Neither calculated nor measured, every value below is a machine-learned model's estimate of what the named method would find. Some random noise has been added.

Note on Cr at a site normally held by Ge as a nearest neighbour of the O-on-Ge substitution in SiGe, ordered as zinc blende (the real alloy is random) (remark: all defects neutral): defect-defect binding energy with ML-predicted HSE06 is 0.7 eV.
For the Li_i defect trapped by a vacancy with three C on neighbouring lattice sites in silicon, the attachment energy (one extra neutral interstitial joining a neutral cluster, positive if bound) at the ML-predicted HSE06 level of theory is about 2.96 eV.
Property: binding energy (separated minus paired, all defects neutral); system: an interstitial Nb atom in the first coordination shell of substitutional In on the Ge site in SiGe, ordered as zinc blende (the real alloy is random); ML-predicted HSE06 value: about 1.66 eV.
The predicted stepwise interstitial binding energy for the Ru_i defect attached to the vacancy-dopant cluster TeV in Ge (remark: all defects neutral), using ML-predicted HSE06, is 3.2 eV.
Method: ML-predicted HSE06; property: neutral-pair binding energy (positive when the pair is more stable than its separate neutral parts); structure: Sr on a host lattice site in the first coordination shell of Sr on the Si sublattice in silicon; value: 2.1 eV.
ML-predicted HSE06 predicts the interstitial trapping energy (energy before capture minus energy after, neutral charge states throughout) for the Co_i defect trapped by the dopant-decorated vacancy InV in Ge to be 2.5 eV.
ML-predicted HSE06 puts the defect-pair binding energy for the Bi_Si substitutional defect and Ca at a site normally held by Si side by side in SiGe (remark: all defects neutral) at 1.2 eV.
The entry for a vacancy whose nearest neighbours include two Se and one In in Ge records the ML-predicted HSE06 total binding energy (neutral cluster relative to all its separate neutral parts, positive if bound) as 5.3 eV.
The capture energy (drop in energy on adding one neutral interstitial to the neutral cluster) that ML-predicted HSE06 assigns to Ge containing the Mn interstitial attached to the dopant-decorated vacancy Sb3V is about 2.9 eV.
Within ML-predicted HSE06, the binding energy for substitutional Ca on the Si site paired with a vacancy on the Si sublattice at nearest-neighbour distance in Si (remark: all defects neutral) comes to 3.35 eV.
Based on ML-predicted HSE06, the total complex binding energy (summed formation energies of the neutral constituents minus that of the neutral cluster) for the AsBe3V complex in Si is estimated at 6.21 eV.
Entry for the nearest-neighbour configuration of Pt occupying one Ge site and Pt at a site normally held by Ge in Ge (Fd-3m): ML-predicted HSE06 defect binding energy (pair and separate parts all uncharged, positive means bound) = about 0.20 eV.
According to ML-predicted HSE06, the sequential binding energy (energy with which the preformed neutral cluster holds one further neutral interstitial) for Ti at an interstitial site attached to a vacancy whose nearest neighbours include one As in Si equals 3.1 eV.
